Crystal  Method  Remark  Φ_Bn [eV]
YCu5 on 4H-SiC(000-1)  ML-r2SCAN with HSE06 band edges  this method failed a lab check  1.9
TiRe on a SiGe(001) substrate  ML-r2SCAN with HSE06 band edges  this method failed a lab check  0.5
Pt₅Ga₃ on an InGaP₂(110) substrate  ML-r2SCAN with HSE06 band edges  this method failed a lab check  0.9
AuCu on a BP(110) substrate  ML-r2SCAN with HSE06 band edges  this method failed a lab check  1.3